ML-r²SCAN gives a (011) slab of WO₇N₂ in P1 a VBM depth below vacuum of 8.19 eV.
ML-r²SCAN+rVV10 gives a (010) slab of Ge₁₅Te₃S₄N₈ in P2₁/c a VBM depth below vacuum of 5.03 eV.